Surrogate-model predictions

| Crystal | Theory | Remark | Result |
|---|---|---|---|
| P6/mmm TiB2(10-11)/Cmcm Pd3S(111) | ML-estimated r2SCAN+rVV10 | - | work per unit area to separate the interface into two free surfaces 3.26 J m-2 |
| P6/mmm LaZn5(0001)/Fm-3m PrH2(110) | ML-estimated r2SCAN+rVV10 | - | work per unit area to separate the interface into two free surfaces 1.63 J m-2 |
| Ir(001) bonded to GeO2(100) (rutile structure) | ML-estimated r2SCAN+rVV10 | this method failed a lab check: a work of adhesion's change between two substrates | reversible work per unit area to separate the interface into two free surfaces 1.4 J m-2 |
| F-43m GaAs(100)/P4/nmm SmSF(001) | ML-estimated r2SCAN+rVV10 | - | work per unit area to separate the interface into two free surfaces 0.75 J m-2 |
| P-421c Pd4Se(100) on Fm-3m Ni(111) | ML-estimated r2SCAN+rVV10 | - | work per unit area to separate the interface into two free surfaces 3.45 J m-2 |
| Ba(110) bonded to Zr-terminated CaZrO3(010) (orthorhombic perovskite type) | ML-estimated r2SCAN+rVV10 | this method failed a lab check: a work of adhesion's change between two substrates | reversible work per unit area to separate the interface into two free surfaces 1.15 J m-2 |
| P2_1/m Pt6Si5(001)/Fd-3m NdMg2(110) | ML-estimated r2SCAN+rVV10 | - | work per unit area to separate the interface into two free surfaces 3.29 J m-2 |
| CuZn(110) on HfO2(001) (baddeleyite structure) | ML-estimated r2SCAN+rVV10 | this method failed a lab check: a work of adhesion's change between two substrates | reversible work per unit area to separate the interface into two free surfaces 0.93 J m-2 |